Approximate values from a learned model (not simulated directly).

crystal & symmetry & functional & n (E ∥ c, λ = 589 nm) \\
\hline
willemite (zinc silicate) & - & ML-r²SCAN+rVV10 shifted to the HSE06 gap & 1.70 \\
La$_3$InTe$_6$ & P2$_1$, No. 4 & ML-r²SCAN+rVV10 shifted to the HSE06 gap & 3.67 \\